1. MnUO4 (manganese uranate) (space group No. 74): ML-r2SCAN+U and HSE06 strongest IR peak position 494 cm⁻¹
2. MgNd2Se4 (space group No. 227): ML-r2SCAN+rVV10 and r2SCAN strongest IR peak position 163 cm⁻¹
3. LiRa(CO3)(OH) (space group No. 31): ML-r2SCAN meta-GGA strongest IR peak position 2245 cm⁻¹
4. ZnNa2Br4 (space group No. 14): ML-r2SCAN+U and HSE06 strongest IR peak position 199 cm⁻¹
5. WAs2O7 (space group C2): ML-r2SCAN+U and HSE06 strongest IR peak position 740 cm⁻¹
6. Ce2Ga2O7 (space group No. 6): ML-r2SCAN meta-GGA strongest IR peak position 342 cm⁻¹
7. MgTl2ZnSb2Te2 (space group P21): ML-r2SCAN+rVV10 and r2SCAN strongest IR peak position 226 cm⁻¹
8. SmK3P2S8 (space group No. 4): ML-r2SCAN+rVV10 and r2SCAN strongest IR peak position 569 cm⁻¹
9. Al2BeGe2As4 (space group No. 81): ML-r2SCAN+rVV10 and r2SCAN strongest IR peak position 460 cm⁻¹
10. HfCuTlS3 (space group No. 63): ML-r2SCAN meta-GGA strongest IR peak position 138 cm⁻¹
11. TaNdBa2O6 (space group No. 12): ML-r2SCAN meta-GGA strongest IR peak position 355 cm⁻¹
12. AlCuAg2O4 (space group No. 10): ML-r2SCAN+U and HSE06 strongest IR peak position 491 cm⁻¹